Learned estimates of DFT results for known or invented materials (not simulated directly).

Formula & Symmetry & System & Method & Surface energy per unit area [J m-2] \\
\hline
Ca₆Sb₃O & Cmc2₁, no. 36 & (010) slab & ML-r2SCAN+rVV10 & 0.6 \\
Y₇Ga₃N₂ & Cmmm, no. 65 & (010) slab & ML-r2SCAN+rVV10 & 1.0 \\